A fitted model's guesses for real and hypothetical materials (not simulated directly):

ML-r2SCAN predicts that a crystalline MoZrN2 electrode on a-SiO2 (remark: a learned potential made the glass) has an unrelaxed W_sep of 1.37 J m⁻².

ML-r²SCAN, quasi-harmonic to first order predicts that V2Zn5Bi4O16 (space group P-1, no. 2) has a r²SCAN orientation-averaged coefficient of linear thermal expansion at 300 K of 8.0 ppm/K.

ML-r2SCAN predicts that La40Mg6Sc5Pd4 (space group P2) has a formation enthalpy of -0.13 eV atom⁻¹.

ML-r2SCAN gives Ca3AuAg2 (space group Cmmm, no. 65) a bare plasma frequency ω_pl of 5.93 eV.

ML-r2SCAN gives La4NiAg3 (space group P4/mmm) a bulk modulus of 56 GPa.

ML-r²SCAN+rVV10 predicts that amorphous Hf45La33Ba16Zr6 oxynitride with 22% N (remark: a learned potential made the glass) has an E-modulus of 89 GPa.

ML-r²SCAN+rVV10 with HSE06 band edges gives Ir(111) on an antifluorite-type Li2O(111) substrate a φ_Bn of 5.47 eV.

an ML model of a dielectric-dependent hybrid + SOC gives NaNbO3/CaHf0.5Ti0.5O3 on K0.5Na0.5Nb0.5Sb0.5O3(001) (remark: this method failed a lab check) a conduction band offset ΔE_c (positive if lower in NaNbO3) of 1.32 eV.